These calculated values have been blurred a little, so none is exact

formula & symmetry & case & functional & remark & result \\
\hline
HfO2 & Pca21 & La on Hf's site next to Ta on Hf's site & approximate HSE06 hybrid DFT & - & transition level above valence band (+1/0) 0.54 eV \\
cubic yttrium(III) oxide & - & vacant yttrium site & approximate HSE06 hybrid DFT & the host may rearrange around v_Y(+2); the host may rearrange around v_Y(+1); a lower state of v_Y(+2) may be missing & transition level above valence band (+2/+1) 0.55 eV \\